Properties predicted by machine learning for known or invented materials (not first-principles results).

| formula | space group | method | mean sound velocity vm [km/s] |
|---|---|---|---|
| KW2O5 | Pnma | ML-r2SCAN | 2.99 |